Estimated by a model fitted to DFT

According to ML-estimated HSE06, a nearest-neighbor pair of substitutional Sb on the Ga sublattice and a Fe atom occupying a Ga site in β-Ga2O3 (remark: shallow levels aren't counted) has a thermodynamic +1/0 level above the valence band of 3.71 eV.

According to ML-estimated HSE06, Mn on Hf's site next to interstitial F in monoclinic HfO2 (remark: shallow levels aren't counted) has a thermodynamic charge transition level (-2/-3) from the valence band of 3.23 eV.

At the ML-HSE06 level, an interstitial Cr atom adjacent to the Hf_Si substitutional defect in 4H-SiC (remark: shallow levels aren't counted) shows a location of ε(+2/+1) above the valence band edge of 1.02 eV.

At the surrogate HSE06 level, substitutional N on the O site directly beside the Be_i defect in α-Al2O3 (remark: shallow levels aren't counted) shows a +2/+1 charge-state transition energy above the VBM of 1.04 eV.

According to ML-estimated HSE06, an empty C lattice site adjacent to the Ge_C substitutional defect in C (Fd-3m) (remark: shallow levels aren't counted) has a transition level above valence band (-1/-2) of 3.04 eV.

According to estimated HSE06, As at an O site paired with substitutional C on the Si sublattice in α-quartz SiO2 (remark: shallow levels aren't counted) has a transition level above valence band (+3/+2) of 0.69 eV.

At the ML-predicted HSE06 level, the H_i-Ni_i pair in wurtzite AlN (remark: shallow levels aren't counted) shows a 0/-1 charge-state transition energy above the VBM of 3.52 eV.

At the surrogate HSE06 level, the O monovacancy adjacent to the Fe-on-Hf substitution in Hf0.5Zr0.5O2 in hafnia's polar orthorhombic form, with Hf and Zr in alternate (001) planes (remark: shallow levels aren't counted) shows a thermodynamic charge transition level (-3/-4) from the valence band of 5.36 eV.

At the ML-HSE06 level, a complex of Sn on the B site and interstitial H in BN (F-43m) (remark: shallow levels aren't counted) shows a (+2/0) level measured from the valence band maximum of 2.75 eV.

At the ML-estimated HSE06 level, Li on Zn's site next to interstitial Mn in crystalline InGaZnO4, with Ga and Zn ordered in rows (remark: shallow levels aren't counted) shows an energy of the +1/0 transition above the valence band top of 2.73 eV.

According to ML-predicted HSE06, a Si substitutional next to a vanadium substitutional in α-germanium (remark: shallow levels aren't counted) has a trap level E_t − E_v (+/−) of 0.4 eV.

At the ML-estimated HSE06 level, substitutional Ge on the Si site immediately neighbouring a vacancy on the Si sublattice in Si-I (remark: shallow levels aren't counted) shows a transition level above valence band (0/-1) of 0.71 eV.